Surrogate-model predictions

Sr2In2O5(100) [Ima2] grown on KMgH3(110) [Pm-3m]; surrogate r2SCAN+rVV10; ideal work of separation: 2.12 J m⁻²
Pm-3m Ti3AlC(100) on Fm-3m SnTe(100); surrogate r2SCAN+rVV10 (remark: this method failed a lab check: work of separation); ideal work of separation: 1.83 J m⁻²
GaSb(110) [F-43m] grown on Ba2PCl(10-14) [R-3m]; surrogate r2SCAN+rVV10; ideal work of separation: 0.59 J m⁻²
BaO2H2(001) [P21/c] grown on RbLaO2(0001) [R-3m]; surrogate r2SCAN+rVV10; ideal work of separation: 0.5 J m⁻²
Pt3Sn(111) on ReO3(110) (rhenium trioxide structure); surrogate r2SCAN+rVV10 (remark: this method has passed no lab check, and failed one on pairs that react); ideal work of separation: 0.55 J m⁻²
Cr3C2(001) [Pnma] grown on ZnGa2Se4(100) [I-4]; surrogate r2SCAN+rVV10 (remark: this method failed a lab check: work of separation); ideal work of separation: 1.88 J m⁻²
Ta(110)/CaMoO4(112) (scheelite structure); surrogate r2SCAN+rVV10 (remark: this method failed a lab check: a work of adhesion's change between two substrates); ideal work of separation: 2.14 J m⁻²
V2Se9(110) [C2/c] grown on SnF4(001) [I4/mmm]; surrogate r2SCAN+rVV10; ideal work of separation: 0.2 J m⁻²
RuO2(110) [P42/mnm] grown on Ta2O5(111) [C2/c]; surrogate r2SCAN+rVV10 (remark: this method failed a lab check: work of separation); ideal work of separation: 0.92 J m⁻²
C(0001) [P63/mmc] grown on CrB(111) [Cmcm]; surrogate r2SCAN+rVV10; ideal work of separation: 0.24 J m⁻²
Pm-3m Sc3InN(100) on F-43m HfPdSn(100); surrogate r2SCAN+rVV10 (remark: this method failed a lab check: work of separation); ideal work of separation: 2.71 J m⁻²
P-3m1 NiTe2(0001) on P63/mmc Hf(0001); surrogate r2SCAN+rVV10; ideal work of separation: 2.51 J m⁻²
ScAs(100) [Fm-3m] grown on TbMg(110) [Pm-3m]; surrogate r2SCAN+rVV10; ideal work of separation: 1.58 J m⁻²
V(110) [Im-3m] grown on Ni3P(100) [I-4]; surrogate r2SCAN+rVV10; ideal work of separation: 5.07 J m⁻²
ZnSiN2(010) [Pna21] grown on ZrO2(100) [P42/nmc]; surrogate r2SCAN+rVV10; ideal work of separation: 1.73 J m⁻²
Hf3Si2(100) [P4/mbm] grown on GeO2(100) [P42/mnm]; surrogate r2SCAN+rVV10 (remark: this method failed a lab check: work of separation); ideal work of separation: 2.81 J m⁻²